- Ti₂C in Pnnm: ML-r2SCAN meta-GGA electron-phonon resistivity at 300 K 28.5 uOhm cm